1. Li<sub>6</sub>YSb<sub>3</sub> (R-3m): ML-hybrid DFT (HSE06) estimated band-gap energy 0.37 eV
2. Bi<sub>0.61</sub>Si<sub>0.34</sub>Nb<sub>0.05</sub>O<sub>1.72</sub> glass: ML-r2SCAN with HSE06's shift (remark: a learned potential made the glass; this method failed a lab check) estimated Tauc band gap 3.81 eV